| formula | space group | functional | shear modulus [GPa] |
|---|---|---|---|
| HfW2O6 | P63 | ML-DFT (r2SCAN) | 110 |